Surrogate-model predictions

crystal	functional	remark	work of separation [J/m^2]
Nb3B2(110) [P4/mbm] on top of ScPt3(110) [Pm-3m]	ML-estimated r²SCAN+rVV10	-	5.1
Mo2B(001) [I4/mcm] on top of Al(110) [Fm-3m]	ML-estimated r²SCAN+rVV10	-	3.7
TbZn(100) [Pm-3m] on top of Ta5Si3(110) [I4/mcm]	ML-estimated r²SCAN+rVV10	-	3.6
P4/mmm TaRu(101) on Pnma GaO2H(100)	ML-estimated r²SCAN+rVV10	this method failed a lab check: work of separation	2.5
Pm-3m KMgF3(100) on Pm-3m Rb3AuO(100)	ML-estimated r²SCAN+rVV10	-	0.3
TiN(001) in contact with β-gallia-structured Al2O3(100)	ML-estimated r²SCAN+rVV10	this method failed a lab check: a work of adhesion's change between two substrates	0.6
I-42d CuGaSe2(110) on F-43m SiGe(110)	ML-estimated r²SCAN+rVV10	-	1.9
Rh(001) in contact with NiSi2(111)	ML-estimated r²SCAN+rVV10	this method has passed no lab check, and failed one on pairs that react	4.7
Nb(110) in contact with ScB2(10−11)	ML-estimated r²SCAN+rVV10	this method has passed no lab check, and failed one on pairs that react	3.5
AlTi4N3(0001) [P63/mmc] on top of GeF2(101) [P212121]	ML-estimated r²SCAN+rVV10	this method failed a lab check: work of separation	2.6
MoTe2(001) [P21/m] on top of Tm2O2S(01-11) [P-3m1]	ML-estimated r²SCAN+rVV10	this method failed a lab check: work of separation	0.3
PrScO3(001) [Pnma] on top of K2Te(110) [Fm-3m]	ML-estimated r²SCAN+rVV10	-	0.7
Ti5Te4(110) [I4/m] on top of RbAgO(110) [I4/mmm]	ML-estimated r²SCAN+rVV10	this method failed a lab check: work of separation	0.3
HfIr3(100) [Pm-3m] on top of Bi2SiO5(100) [Cmc21]	ML-estimated r²SCAN+rVV10	this method failed a lab check: work of separation	3.3
PdAs2(100) [Pa-3] on top of Ti3SiC2(10-12) [P63/mmc]	ML-estimated r²SCAN+rVV10	-	2
Nb(110) in contact with YSi(010)	ML-estimated r²SCAN+rVV10	this method has passed no lab check, and failed one on pairs that react	2.4
LiPd(10-10) [P-6m2] on top of Ba2ZnAs2(010) [Ibam]	ML-estimated r²SCAN+rVV10	this method failed a lab check: work of separation	1.5
Cr(110) on KBr(110) (rock salt structure)	ML-estimated r²SCAN+rVV10	this method failed a lab check: a work of adhesion's change between two substrates	0.5
Pnnm FeSe2(101) on F-43m AlAs(110)	ML-estimated r²SCAN+rVV10	-	0.8
TiH2(101) [I4/mmm] on top of Mo2B(211) [I4/mcm]	ML-estimated r²SCAN+rVV10	-	3.6
Im-3m Li(111) on P63mc Ru7B3(0001)	ML-estimated r²SCAN+rVV10	-	3.3
C2/c Pd5B2(201) on P63/mmc V2GaC(0001)	ML-estimated r²SCAN+rVV10	-	4.6
LiPb(11-20) [R-3m] on top of ZnGeAs2(110) [I-42d]	ML-estimated r²SCAN+rVV10	this method failed a lab check: work of separation	0.9
MoO2(001) [P42/mnm] on top of Sr3GeO(010) [Pnma]	ML-estimated r²SCAN+rVV10	this method failed a lab check: work of separation	2.1
AgGaSe2(101) [I-42d] on top of Ba2PdF6(100) [Cmce]	ML-estimated r²SCAN+rVV10	-	0.7
InAs(110) [F-43m] on top of BaAgP(10-12) [P63/mmc]	ML-estimated r²SCAN+rVV10	-	1.1
Cmcm Pd3S(001) on P-3m1 HfSe2(0001)	ML-estimated r²SCAN+rVV10	this method failed a lab check: work of separation	1.1
Ta4N5(100) [I4/m] on top of MnPt(110) [P4/mmm]	ML-estimated r²SCAN+rVV10	-	2.8
Fm-3m Ag(110) on R-3m NaHF2(11-20)	ML-estimated r²SCAN+rVV10	this method failed a lab check: work of separation	0.4
VB(010) [Cmcm] on top of CuGaS2(103) [I-42d]	ML-estimated r²SCAN+rVV10	this method failed a lab check: work of separation	2.6
NbIr(110) [P4/mmm] on top of TaGe2(10-10) [P6222]	ML-estimated r²SCAN+rVV10	-	3.8
P6/mmm YSi2(10-11) on R-3m B6As(01-12)	ML-estimated r²SCAN+rVV10	this method failed a lab check: work of separation	2